Machine-learning estimates, not calculations

orthorhombic Pd$_{7}$Se$_{4}$ (110)/kagome CoSn (10$\bar{1}$0) by ML-predicted r2SCAN+rVV10 -> work of interfacial separation 2.95 J m-2
hexagonal TaS$_{2}$ (0001)/orthorhombic ThSe$_{2}$ (001) by ML-predicted r2SCAN+rVV10 (remark: this method failed a lab check: work of separation) -> work of interfacial separation 0.74 J m-2
orthorhombic TiSi (210)/α-CdP$_{2}$ (010) by ML-predicted r2SCAN+rVV10 (remark: this method failed a lab check: work of separation) -> work of interfacial separation 1.25 J m-2
tetragonal CuAl$_{2}$ (110)/fluorite-type DyH$_{2}$ (111) by ML-predicted r2SCAN+rVV10 -> work of interfacial separation 1.81 J m-2
cubic CeO$_{2}$ (110)/cubic C (111) by ML-predicted r2SCAN+rVV10 -> work of interfacial separation 1.45 J m-2
hexagonal Zr (0001)/orthorhombic ZnSb (001) by ML-predicted r2SCAN+rVV10 (remark: this method failed a lab check: work of separation) -> work of interfacial separation 2.37 J m-2
cubic Ir (100)/hexagonal Ru (10$\bar{1}$1) by ML-predicted r2SCAN+rVV10 -> work of interfacial separation 6.03 J m-2
Pm-3m NdCd(100) on Pm-3m MgAu(110) by ML-predicted r2SCAN+rVV10 -> work of interfacial separation 1.96 J m-2
hexagonal WC (11$\bar{2}$0)/hexagonal WN (10$\bar{1}$0) by ML-predicted r2SCAN+rVV10 -> work of interfacial separation 3.45 J m-2
hexagonal LaCu$_{2}$ (10$\bar{1}$0)/tetragonal Bi$_{2}$O$_{2}$Te (103) by ML-predicted r2SCAN+rVV10 (remark: this method failed a lab check: work of separation) -> work of interfacial separation 1.91 J m-2
fcc Co (100)/orthorhombic Ba$_{2}$ZnAs$_{2}$ (110) by ML-predicted r2SCAN+rVV10 (remark: this method failed a lab check: work of separation) -> work of interfacial separation 1.22 J m-2
Pmmn RuB2(100) on I4/mmm Gd2BiO2(103) by ML-predicted r2SCAN+rVV10 -> work of interfacial separation 2.02 J m-2
P63/mmc CaIn2P2(0001) on P212121 ZnO2H2(001) by ML-predicted r2SCAN+rVV10 -> work of interfacial separation 1.26 J m-2
P-421m BaSe3(001) on Fm-3m BaS(100) by ML-predicted r2SCAN+rVV10 -> work of interfacial separation 0.37 J m-2
cubic Si (100)/chalcopyrite CuInTe$_{2}$ (001) by ML-predicted r2SCAN+rVV10 -> work of interfacial separation 1.44 J m-2
Pnma Co2Si(100) on P-62m Pt2Ge(10-10) by ML-predicted r2SCAN+rVV10 -> work of interfacial separation 4.34 J m-2